These notes report only estimates from a machine-learned model of what the named methods would give, not calculations or measurements. Some random noise has been added.

Result for the Ge_Si substitutional defect at the Si(110) face beneath a layer of Ir2Si (remark: an idealized interface), ML-predicted r2SCAN level, segregation energy (negative when the best interface site is more stable than a site inside the semiconductor): about 0.0 eV.
The predicted separation energy per unit area (after relaxation, impurity kept on the side that minimizes the energy) for the Ag(111)/N-ended ε-Fe2N-type Ta2N(-12-11) boundary decorated with 0.93 ML of N (remark: not checked against measurements), using ML-predicted r2SCAN, is about 0.58 J/m².
In this work, the neutral-pair binding energy (positive when the pair is more stable than its separate neutral parts) for the N-on-O substitution with Ag at an interstitial site as its nearest neighbour in hexagonal La2O3 at the ML-predicted HSE06 level is 3.7 eV.
Question: For a complex of the La_Ge substitutional defect and the Co_i defect at nearest-neighbour separation in germanium (remark: all defects neutral), what is the binding energy in ML-predicted HSE06? Answer: 2.2 eV.
The short answer is that the ML-predicted HSE06 neutral complex binding energy for a complex of one Ag atom in place of a host Ti atom and interstitial Al at nearest-neighbour separation in anatase TiO2 is 4.8 eV.
Note that the ML-predicted r2SCAN+rVV10 work of separation (relaxed separated slabs minus the joined interface, per unit area, with the impurity on its preferred side) for a layer of Sb(0001) on a substrate of B-ended aluminium diboride-type ScB2(11-21) with F at a dose of 7.6e14 cm^-2 sandwiched between them (remark: this method has passed no lab check, and failed one on pairs that react) is 0.44 J/m2.
Using ML-predicted r2SCAN, we find that the relaxed work of adhesion for a layer of Mo(110) on a substrate of rock salt-type ZrC(110) with an amount of F equivalent to 1/3 ML sandwiched between them (remark: not checked against measurements) is about 1.8 J/m2.
According to ML-predicted HSE06, the pair binding energy (energy of the isolated neutral defects minus that of the neutral pair) for bulk 2H-WSe2 containing the Pd interstitial and As substituting for Se as nearest neighbours equals 1.6 eV.
Note that the ML-predicted HSE06 binding energy (energy released when two neutral defects form a neutral pair) for the nearest-neighbour pair of N occupying one O site and interstitial Zr in SiO2 (P3221) is 6.1 eV.
